Machine-learning estimates, not calculations

According to ML-estimated r2SCAN+rVV10, B2 HoRh(110) on top of cubic Co2MnSi(110) has a work of separation (WoS) of 3.2 J m⁻².
At the ML-estimated r2SCAN+rVV10 level, Sn(100) deposited on Ti-terminated CaTiO3(010) (remark: this method failed a lab check: a work of adhesion's change between two substrates) shows an interfacial cleavage energy of 0.6 J m⁻².
According to ML-estimated r2SCAN+rVV10, tetragonal TiAlN2(001) [rock salt (100)] on top of B2 TbMg(100) has a work of separation (WoS) of 2.3 J m⁻².
According to ML-estimated r2SCAN+rVV10, orthorhombic Ni3B(011) on top of C15 HfMo2(110) has a work of separation (WoS) of 5.4 J m⁻².